Neural-network predictions for real and hypothetical materials (not first-principles results).

ML-HSE06 run on Bi₂Fe₈V₁₂Ba₃O₄₇(100) (space group Cmc2₁), from the bulk band edges finished: ionization energy = 7.24 eV
ML-HSE06+D3 run on Ru₆ZrCa₆O₂₃ (space group Ima2) finished: estimated band gap = 1.65 eV